| Compound | Theory | Remark | Mass density ρm [g/cm^3] |
|---|---|---|---|
| amorphous Al46Hf30Mg17Au7 oxide | ML-r2SCAN+rVV10 | a learned potential made the glass | 6.03 |
| melt-quenched amorphous YLaB (atomic ratio Y:La:B = 84:13:3) | ML-DFT (r2SCAN) | a learned potential made the glass | 4.79 |